ML-r2SCAN predicts that Sr2La4Mg2CrCu (P4/mmm) has an imaginary part of the interband dielectric function at 1 eV of 32.6.
ML-r2SCAN gives CaAuZn$_2$ (#139) an imaginary part of the interband dielectric function at 1 eV of 37.0.
ML-r2SCAN gives Y$_4$AuZn$_3$ (#123) an imaginary part of the interband dielectric function at 1 eV of 20.5.
ML-r2SCAN gives MnCu$_{14}$Mo$_6$S$_{16}$ (#148) an imaginary part of the interband dielectric function at 1 eV of 4.57.